The following values are all machine-learning estimates of the named functional's results, rather than calculations or measurements. Some random noise has been added.

In the case of Se on O's site next to interstitial Na in ceria (CeO2) (Fm-3m), the association energy for neutral defects (energy released on pairing) from ML-estimated HSE06 is about 0.0 eV.
If you need the relaxed work of separation for Sr (001) in contact with rock salt-structured ZrC (001) across an interface containing F at a coverage of 0.88 ML (remark: this method has passed no lab check, and failed one on pairs that react), ML-estimated r2SCAN+rVV10 gives 0.9 J/m².
Checked the ML-estimated HSE06 binding energy E_b (neutral defects, energy released on pairing) for the nickel-platinum pair (Ni_Si–Pt_Si) in Si and got 0.7 eV.
Based on ML-estimated HSE06, the binding energy for neutral defects (positive means attraction) for Br on O's site next to interstitial Ru in tetragonal SrTiO3 (I4/mcm) is estimated at about -0.1 eV.
For a film of Ta (110) on C-terminated antiperovskite-structured Ti₃AlC (111) with 0.29 ML of H at the interface (remark: not checked against measurements), ML-estimated r²SCAN gives the work of separation as 4.7 J/m².
The E$_b$ for neutral defects (energy cost of separating the pair) for a sulfur–chromium defect pair (SSi–CrSi) in diamond cubic silicon (Fd$\bar{3}$m), according to ML-estimated HSE06, is 2.1 eV.
For interstitial Ni attached to a monovacancy with four P substituted in its first shell in diamond-cubic Ge (Fd3̄m), the neutral-interstitial binding energy at the ML-estimated HSE06 level of theory is 3.2 eV.
For a single Pd interstitial at the interface of PdCu₃ on Si (110) (remark: an idealized interface), the segregation energy (energy change on moving the dopant from inside the semiconductor to its most stable interface site) expected from ML-estimated r²SCAN is about -1.6 eV.
For a system consisting of the interface between Cr (110) and Ta-terminated TaN (0001) (tungsten carbide type) containing Si at an areal density of 10.1 nm^-2 (remark: this method has passed no lab check, and failed one on pairs that react), the ML-estimated r2SCAN+rVV10 work of separation after relaxation is 3.4 J/m².
When an interface holding N at an areal density of 3.6 nm^-2 between Sn (100) and lithium niobate-structured LiTaO₃ (101̄0) (remark: this method failed a lab check: a work of adhesion's change between two substrates) is treated with ML-estimated r2SCAN+rVV10, the relaxed separation work is 0.65 J/m².
For Ru (0001) on litharge-structured PbO (001) with Ti impurities at 4.2e14 cm⁻² between them (remark: not checked against measurements), the ML-estimated r²SCAN work of separation is 1.16 J/m².
